Task: estimate the ML-DFT-r2SCAN result for BiF5 (#87).
Answer: static dielectric constant 6.9

Q: What does ML-r2SCAN and HSE06 give for Cs2AlTi2BO8 (#33)?
A: The static dielectric constant is 8.6.

Q: What does ML-DFT-r2SCAN give for NaCuSi3S7 (#144)?
A: The static dielectric constant is 8.5.

Task: estimate the ML-r2SCAN+U and HSE06 result for Ca2MnTiO6 (R-3m).
Answer: static dielectric constant 59.6

Task: estimate the ML-r2SCANh result for ordered Zn2NiTe1.5Se1.5 (#1).
Answer: static dielectric constant 11.5

Task: estimate the ML-DFT-r2SCAN result for BaHfGe3O9 (#188).
Answer: static dielectric constant 9.5

Q: What does ML-DFT-r2SCAN give for Nd3Si2S8F (#15)?
A: The static dielectric constant is 13.7.

Q: What does ML-r2SCAN+U and HSE06 give for VIn3P2Pt3O18 (#1)?
A: The static dielectric constant is 10.5.